Machine-learning estimates, not calculations

* 4H-SiC [P63mc], Si on C's site next to interstitial Mn: estimated HSE06 (remark: shallow levels aren't counted) ε(+1/0) referenced to the valence band edge 2.47 eV
* bixbyite Sc2O3, rhenium atom occupying a scandium site next to interstitial iron: estimated HSE06 (remark: shallow levels aren't counted) thermodynamic +5/+4 level above the valence band 0.97 eV
* MgO [Fm-3m], As_Mg-Ti_Mg complex: surrogate HSE06 (remark: shallow levels aren't counted) ε(0/-1) − E_V 5.32 eV
* ZrSiO4 [I41/amd], Ca on Zr's site next to interstitial Co: ML-estimated HSE06 (remark: shallow levels aren't counted) transition level above valence band (-2/-3) 6.4 eV
* monoclinic ZrO2, Be at a site normally held by Zr directly beside an empty Zr lattice site: estimated HSE06 (remark: shallow levels aren't counted) transition level above valence band (-2/-4) 2.22 eV
* silicon, Ge_Si-Pt_Si pair: ML-predicted HSE06 (remark: shallow levels aren't counted) energy of the 0/-1 transition above the valence band top 0.93 eV
* zircon-type HfSiO4, B on Hf's site next to Ge on Si's site: ML-HSE06 (remark: shallow levels aren't counted) 0/-1 level relative to the VBM 1.14 eV
* monoclinic HfO2 [P21/c], first-neighbour pair formed by Ag substituting for Hf and Ba on the Hf sublattice: estimated HSE06 (remark: shallow levels aren't counted) transition level above valence band (0/-1) 0.85 eV
* germanium, Cl_Ge-F_i complex: surrogate HSE06 (remark: shallow levels aren't counted) transition level above valence band (+2/0) 0.53 eV
* Hf0.5Zr0.5O2 in hafnia's polar orthorhombic form, with Hf and Zr in alternate (001) planes, complex of a Mn_Zr substitution and a Zr vacancy: estimated HSE06 (remark: shallow levels aren't counted) thermodynamic -6/-7 level above the valence band 5.13 eV
* 2H-WS2 [P63/mmc], Sc in place of one W atom next to a vacant W site: ML-predicted HSE06 (remark: shallow levels aren't counted) -1/-2 charge-state transition energy above the VBM 0.63 eV
* alpha-quartz GeO2 [P3121], P_O-K_i pair: estimated HSE06 (remark: shallow levels aren't counted) thermodynamic +2/+1 level above the valence band 2.2 eV
* C [Fd-3m], interstitial C adjacent to Bi occupying one C site: ML-HSE06 (remark: shallow levels aren't counted) position of the +2/+1 level above the VBM 0.12 eV
* hexagonal BN, Ge on B's site next to interstitial Cr: ML-HSE06 (remark: shallow levels aren't counted) transition level above valence band (+2/+1) 0.8 eV
* orthorhombic Si2N2O, Se on O's site next to a vacancy of O: estimated HSE06 (remark: shallow levels aren't counted) position of the +2/0 level above the VBM 1.38 eV
* hexagonal La2O3 [P-3m1], Na_La-Nb_La complex: ML-predicted HSE06 (remark: shallow levels aren't counted) transition level above valence band (-2/-3) 5.17 eV
* zinc-blende InP, interstitial Cl atom directly beside Si occupying one In site: surrogate HSE06 (remark: shallow levels aren't counted) +2/0 charge-state transition energy above the VBM 0.54 eV
* wurtzite GaN [P63mc], substitutional Mg on the Ga site as a nearest neighbour of Te substituting for N: ML-HSE06 (remark: shallow levels aren't counted) E(+1/0) − E_VBM 0.94 eV
* β-Ga2O3 [C2/m], As_O-V_O pair: ML-estimated HSE06 (remark: shallow levels aren't counted) +3/+1 thermodynamic level (from VBM) 1.71 eV
* alpha-Al2O3 [R-3c], nearest-neighbor pair of a Li atom at an interstitial site and a V_O vacancy: ML-HSE06 (remark: shallow levels aren't counted) 0/-1 charge-state transition energy above the VBM 7.37 eV
* beta-Si3N4, yttrium on the silicon site beside a cadmium atom occupying a silicon site: ML-estimated HSE06 (remark: shallow levels aren't counted) transition level above valence band (0/-1) 0.95 eV
* α-quartz SiO2 [P3221], vacancy on the Si site beside Zn replacing a Si atom: ML-HSE06 (remark: shallow levels aren't counted) 0/-1 level relative to the VBM 2.27 eV
* zinc-blende GaAs, O-on-As substitution as a nearest neighbour of F occupying one As site: ML-HSE06 (remark: shallow levels aren't counted) position of the +3/+1 level above the VBM 0.28 eV
* wurtzite ZnO, Ti on the Zn site beside a Si_Zn substitution: ML-predicted HSE06 (remark: shallow levels aren't counted) +4/+3 thermodynamic level (from VBM) 1.51 eV